non-crystalline Si<sub>0.9</sub>Y<sub>0.1</sub>O<sub>x</sub>N<sub>y</sub> (N/(N+O) = 0.28) by an ML model of a learned potential -> ρ<sub>mass</sub> 2.79 g/cc
2L-(RuO)<sub>2</sub>SO<sub>4</sub> by ML-r²SCAN+rVV10 (remark: this method failed a lab check) -> work of adhesion (W<sub>ad</sub>) 0.419 J/m^2
Rb<sub>2</sub>SrP<sub>4</sub>O<sub>12</sub> [I-4, tetragonal], N dopant on an O site, Δμ at the growth limit of lowest defect ΔH<sub>f</sub> by ML-r²SCAN with HSE06 band edges (remark: further charges may be stable) -> energy of defect formation with the Fermi level at the gap centre 1.24 eV
GdYO<sub>3</sub> [Ia-3, cubic] by ML-DFT (r2SCAN) -> modulus of elasticity in shear 62 GPa
Pd3Sc2S6 [P63/mmc], Sc and Pd on each other's sites, charge: 0 by ML-r²SCAN+rVV10 -> swap energy ΔE<sub>swap</sub> for two nearby atoms 1.25 eV
ErBi on Si(110) by ML-DFT (r2SCAN) -> energy per unit interface area 0.91 J/m^2
orthorhombic perovskite-structured YAlO<sub>3</sub>(001)/Ru(0001) interface by ML-r²SCAN+rVV10 (remark: this method failed a lab check) -> separation work 1.72 J/m^2
non-crystalline Al<sub>0.72</sub>Si<sub>0.21</sub>Hf<sub>0.07</sub>O<sub>x</sub>N<sub>y</sub> (N/(N+O) = 0.51) by ML-r²SCAN+rVV10 (remark: a learned potential made the glass) -> mass density ρ<sub>m</sub> 3.71 g/cc
K2NbBr6 [P21/c] by ML-r²SCAN+rVV10 -> m<sub>h</sub>* 6.8 m0
Ir<sub>9</sub>In<sub>5</sub>B<sub>4</sub> [P-62m, hexagonal] by ML-DFT (r2SCAN) -> K<sub>0</sub> 217 GPa
K(110) on LiNbO3(11−20) (lithium niobate structure) by ML-r²SCAN+rVV10 (remark: this method failed a lab check) -> separation work 0.71 J/m^2
InGaP<sub>2</sub>–a-B<sub>0.9</sub>P<sub>0.1</sub>O<sub>1.6</sub> interface by ML-r²SCAN with hybrid band edges (remark: a learned potential made the glass; this method failed a lab check) -> conduction band discontinuity (B<sub>0.9</sub>P<sub>0.1</sub>O<sub>1.6</sub> relative to InGaP<sub>2</sub>) 4.43 eV
MgHgS<sub>2</sub> [P-1, triclinic] by ML-DFT (r2SCAN) -> static dielectric constant κ 10.3
In3NiP4S13 [P-3c1] by ML-r²SCAN+rVV10 (remark: without LO-TO splitting) -> ω<sub>max</sub>(Γ) 595 1/cm
P [Fm-3m, cubic], Co at infinite dilution by ML-DFT (r2SCAN) -> solution energy E<sub>sol</sub> (elemental solute reference) -0.29 eV
TiO<sub>2</sub>(010) slab [Pbcn, orthorhombic] by ML-r²SCAN+rVV10 -> surface energy per unit area 1.35 J/m^2
GdSrO<sub>2</sub>Cl [P1, triclinic] by ML-r²SCAN and r²SCAN+rVV10 -> static dielectric constant κ 11.2
LiCs<sub>3</sub>Lu<sub>4</sub>Te<sub>8</sub> [P1, triclinic] by ML-hybrid DFT (HSE06) -> estimated energy band gap 1.90 eV
SrP(10-10) grown on Cu<sub>2</sub>CdSiTe<sub>4</sub>(001) by ML-r²SCAN+rVV10 (remark: this method failed a lab check) -> ideal work of separation (W<sub>sep</sub>) 1.09 J/m^2
In<sub>0.9375</sub>Al<sub>0.0625</sub>As<sub>0.1875</sub>P<sub>0.8125</sub>/In<sub>0.3125</sub>Al<sub>0.375</sub>Ga<sub>0.3125</sub>As, strained to In<sub>0.625</sub>Al<sub>0.375</sub>As (001) by ML-HSE06 with spin–orbit coupling (remark: this method failed a lab check) -> valence-band edge of In<sub>0.9375</sub>Al<sub>0.0625</sub>As<sub>0.1875</sub>P<sub>0.8125</sub> above that of In<sub>0.3125</sub>Al<sub>0.375</sub>Ga<sub>0.3125</sub>As -0.26 eV
CaCu<sub>9</sub>Ge<sub>4</sub> [I4/mcm, tetragonal] by ML-DFT (r2SCAN) -> ω<sub>p</sub> 3.39 eV
Sr<sub>6</sub>Ni<sub>5</sub>O<sub>15</sub> [R32, rhombohedral], native Sr interstitial by ML-DD-RSH-CAM (remark: further charges may be stable) -> ε(+1/0) − E<sub>v</sub> 3.07 eV
Rh host with Co solute at T = 750 K by ML-DFT (r2SCAN) -> segregation free energy at grain boundaries (ΔF<sub>seg</sub>) -0.18 eV
SrBe11Sb2P6 [Pna21] by ML-r²SCAN+rVV10 -> formation energy from the elements -0.36 eV atom⁻¹
YSBr [P4/nmm, tetragonal], S-on-Br antisite by ML-hybrid DFT (HSE06) (remark: further charges may be stable) -> ε(0/-1) − E<sub>v</sub> 0.85 eV
SrMg2Bi2 [P-3m1] by ML-r²SCAN and r²SCAN+rVV10 -> static dielectric constant κ 15.6
Ag<sub>2</sub>SeO<sub>4</sub>(001) grown on MoSi<sub>2</sub>(110) by ML-r²SCAN+rVV10 (remark: this method failed a lab check) -> ideal work of separation (W<sub>sep</sub>) 2.13 J/m^2
Tl<sub>2</sub>ScNpSe<sub>4</sub> [P2/m, monoclinic] by ML-r²SCAN+rVV10 -> m<sub>e</sub>* 0.98 m0
Ti2Cu3 [Cmcm], Cu and Ti on each other's sites, charge: 0 by ML-DFT (r2SCAN) -> swap energy ΔE<sub>swap</sub> for two nearby atoms 1.18 eV
KBaNpO<sub>4</sub> [I4mm, tetragonal] by ML-DFT (r2SCAN) -> static dielectric constant κ 17.6
LaAl0.25Sc0.75O3/La0.5Y0.5ScO3 on PrScO3(001) by an ML model of a dielectric-dependent hybrid with spin–orbit coupling (remark: this method failed a lab check) -> valence-band edge of LaAl<sub>0.25</sub>Sc<sub>0.75</sub>O<sub>3</sub> above that of La<sub>0.5</sub>Y<sub>0.5</sub>ScO<sub>3</sub> 0.01 eV
In0.5625Ga0.4375As0.0625Sb0.9375/Hg0.25Mg0.75Se on InP(001) by ML-HSE06 with spin–orbit coupling (remark: this method failed a lab check) -> conduction-band edge of Hg<sub>0.25</sub>Mg<sub>0.75</sub>Se above that of In<sub>0.5625</sub>Ga<sub>0.4375</sub>As<sub>0.0625</sub>Sb<sub>0.9375</sub> -0.19 eV